Surrogate-model predictions

baddeleyite-type HfO2, substitutional arsenic on the oxygen sublattice next to lanthanum on the hafnium site by surrogate HSE06 -> association energy for As_O(+7) + La_Hf(-1) → As_O–La_Hf(+6) 1.85 eV